Approximate values from a learned model for possibly hypothetical materials (not calculations).

With ML-r²SCAN+rVV10 with HSE06 band edges, we obtain for the iridium(110) [Fm-3m]/LaAsTe(001) [Pnma] interface (remark: this method failed a lab check) a φBn of 0.09 eV.

Calculations on the Pt–Sb antisite pair in PtSb2 in P-3m1 (charge: 0) with ML-r²SCAN+rVV10 yield an antisite pair formation energy (nearby sites) of 2.80 eV.